Machine-learning estimates, not calculations

Formula & Functional & Work of separation W$_{sep}$ [J m⁻²] \\
\hline
hexagonal K$_3$Bi(0001)/orthorhombic InBr(010) junction & estimated r2SCAN+rVV10 & 0.5 \\
P-6m2 InSe(0001) on Pna21 BiInO3(010) & estimated r2SCAN+rVV10 & 0.3 \\
palmierite-type Ba$_3$V$_2$O$_8$(0001)/rhombohedral Ba$_3$As$_2$O$_8$(0001) junction & estimated r2SCAN+rVV10 & 1.4 \\
orthorhombic Cr$_3$C$_2$(101)/cubic ErSb(100) junction & estimated r2SCAN+rVV10 & 2.4 \\